ordered Mg0.8Zn0.2Te (space group R3m), Zn-site Sn; ML-HSE06 (remark: further charges may be stable); acceptor level (0/1−) above Ev: 2.28 eV
a-SnO2-Al2O3-In2O3-Ga2O3 (molar ratio 62.1:26.9:6.2:4.8); ML-r²SCAN+rVV10 (remark: a learned potential made the glass); formation energy: -2.28 eV/atom
SbTeSe4 (space group P222), (021) surface; ML-r2SCAN; E_vac − E_VBM: 5.29 eV
HfZn2Sc3 (space group Cmmm); ML-r2SCAN; plasma energy ħω_p: 3.09 eV
Tl on BP(110); ML-r2SCAN; specific interfacial energy: 1.77 J/m^2
CaCo2O4 (space group P21/m); ML-r²SCAN+U; electron band mass: 1.84 mₑ
SnBe4BaO7 (space group P63mc); ML-HSE06; estimated band gap: 6.17 eV
SrV2O10P2 (space group P-1); ML-r²SCAN+U; electron band mass: 5.1 mₑ
amorphous In79Ga8Mg8Zn5 oxide; ML-r²SCAN+rVV10 (remark: a learned potential made the glass); formation energy: -1.86 eV/atom
Ho2NiS2O14Te2 (space group P-1), (001) surface, from the bulk band edges; ML-HSE06 (remark: 4f levels left out); E_vac − E_VBM: 7.65 eV
Pt3Sb2 (space group Ibam), Pt_Sb + Sb_Pt antisite pair, charge: 0; ML-r2SCAN; antisite pair formation energy (nearby sites): 2.23 eV
Al26Zn27Ni25 (space group R3), neutral Ni monovacancy, Ni-rich conditions; ML-r2SCAN; defect formation energy: 0.28 eV
Li2FeTi6 (space group P-62m); ML-r2SCAN; formation energy: 0.10 eV/atom
Ti4Al5Ru (space group P4/mmm); ML-r2SCAN; bulk modulus: 129 GPa
amorphous Te57Cu24B19 oxide; ML-r²SCAN+rVV10 (remark: a learned potential made the glass); formation energy: -1.35 eV/atom
Bi2Se3 (space group P21/c), Bi monovacancy, at the allowed chemical potentials that minimize its formation energy; ML-r²SCAN+rVV10 with HSE06 band edges (remark: further charges may be stable); formation energy with the Fermi level at midgap: 0.97 eV
HgAg2SiTe3Se (space group Cm), Hg-site La; ML-HSE06 (remark: further charges may be stable); donor level (1+/0) above Ev: 0.82 eV
PbS2 (space group I4/mcm), (001) surface; ML-r²SCAN+rVV10; surface energy per unit area: 0.43 J/m^2
Sc2NiPdBi2 (space group Pm); ML-r2SCAN; bulk modulus: 96 GPa
Zr3O7 (space group P21/c), (10-2) surface, from the bulk band edges; ML-HSE06; E_vac − E_VBM: 7.64 eV
DySrN2 (space group R-3m), neutral N vacancy, N-rich; ML-r2SCAN; defect formation energy: -0.43 eV
amorphous Nb75Zr25 alloy; ML-r2SCAN (remark: a learned potential made the glass; the modulus is about 15% above a fully relaxed glass's); elastic modulus: 82 GPa
Bi solute in Ag at 650 K; ML-r2SCAN; free energy of grain boundary segregation: -0.32 eV
NbTi2P2 (space group P4/mbm), (201) surface; ML-r2SCAN; WF: 4.13 eV
amorphous Ge44Sb42As7In7; ML-r²SCAN+rVV10 (remark: a learned potential made the glass); mass per unit volume: 5.84 g/cc
TaSnMg2SbO8 (space group C2), (100) surface; ML-r2SCAN; E_vac − E_VBM: 5.73 eV
Sc4Lu2Si6O21 (space group C2); ML-r2SCAN; bulk modulus: 159 GPa
Na3YPu2Hf12S21 (space group P4/mmm); ML-HSE06; estimated band gap: 0.00 eV
In2ZrS5 (space group P-3m1), (01-11) surface, from the bulk band edges; ML-HSE06; E_vac − E_VBM: 6.65 eV
LaSb3Se9 (space group Cmcm), (001) surface, from the bulk band edges; ML-r2SCAN; E_vac − E_VBM: 5.30 eV
a-In2O3-Ga2O3-Bi2O3 (24 mol% Ga2O3 and 23 mol% Bi2O3, balance In2O3); ML-r²SCAN+rVV10 (remark: a learned potential made the glass); formation energy: -1.75 eV/atom
AsMg5 (space group I4/mcm); ML-r2SCAN; plasma energy ħω_p: 4.80 eV